Properties predicted by machine learning for known or invented materials.

Cu5Fe4Cr3P6O29 (P21/c, no. 14) by ML-r²SCAN+U → cV(298 K) 0.599 J/(g K)